an ML model of a dielectric-dependent hybrid+SOC predicts that the SrTixGe1−xO3 (x = 0.75)/SrxPb1−xZrO3 (x = 0.5) heterojunction, coherently strained to (001)-oriented SrTiO3 (remark: this method failed a lab check) has an electron barrier from the first layer into the second of 1.26 eV.

an ML model of a dielectric-dependent hybrid+SOC gives the SrHfxSn1−xO3 (x = 0.5)/PbZrO3 heterojunction, coherently strained to (001)-oriented PrScO3 (remark: this method failed a lab check) an electron barrier from the first layer into the second of -1.94 eV.

an ML model of a dielectric-dependent hybrid+SOC gives SrHfO3/BiScO3 on LaSc0.75In0.25O3(001) (remark: this method failed a lab check) an electron barrier from the first layer into the second of -1.66 eV.

an ML model of a dielectric-dependent hybrid+SOC gives the KxNa1−xTaO3 (x = 0.5)/AgTaO3 heterojunction, coherently strained to (001)-oriented Ba0.5Pb0.5TiO3 (remark: this method failed a lab check) an electron barrier from the first layer into the second of 0.05 eV.

an ML model of a dielectric-dependent hybrid+SOC gives the β-(AlxIn1−x)2O3 (x = 0.75)/β-AlInxGa1−xO3 (x = 0.25) heterojunction, coherently strained to (001)-oriented β-Al0.25Ga1.75O3 (remark: this method failed a lab check) an electron barrier from the first layer into the second of -0.26 eV.

an ML model of a dielectric-dependent hybrid+SOC gives the LaScO3/BaTiO3 heterojunction, coherently strained to (001)-oriented SrTiO3 (remark: this method failed a lab check) an electron barrier from the first layer into the second of -2.86 eV.

an ML model of a dielectric-dependent hybrid+SOC gives the NaTaxSb1−xO3 (x = 0.25)/AgNbO3 heterojunction, coherently strained to (001)-oriented AgNbO3 (remark: this method failed a lab check) an electron barrier from the first layer into the second of -0.54 eV.

an ML model of a dielectric-dependent hybrid+SOC predicts that the β-Al0.25In0.25Ga1.5O3/β-AlGaO3 heterojunction, coherently strained to (−201)-oriented β-Al0.5In0.25Ga1.25O3 (remark: this method failed a lab check) has an electron barrier from the first layer into the second of 0.67 eV.

an ML model of a dielectric-dependent hybrid+SOC predicts that the BaxCa1−xHfO3 (x = 0.5)/SrxPb1−xSnO3 (x = 0.5) heterojunction, coherently strained to (001)-oriented Ba0.5Pb0.5Hf0.25Sn0.75O3 (remark: this method failed a lab check) has an electron barrier from the first layer into the second of -2.08 eV.

an ML model of a dielectric-dependent hybrid+SOC predicts that the SrHfO3/SrZrxHf1−xO3 (x = 0.5) heterojunction, coherently strained to (001)-oriented KTaO3 (remark: this method failed a lab check) has an electron barrier from the first layer into the second of -0.24 eV.

an ML model of a dielectric-dependent hybrid+SOC gives the SrxCa1−xTiO3 (x = 0.5)/SrTiO3 heterojunction, coherently strained to (001)-oriented NaNbO3 (remark: this method failed a lab check) an electron barrier from the first layer into the second of -0.08 eV.

an ML model of a dielectric-dependent hybrid+SOC gives the β-(InxGa1−x)2O3 (x = 0.125)/β-Al0.75In0.5Ga0.75O3 heterojunction, coherently strained to (010)-oriented β-Al1.25Ga0.75O3 (remark: this method failed a lab check) an electron barrier from the first layer into the second of 0.16 eV.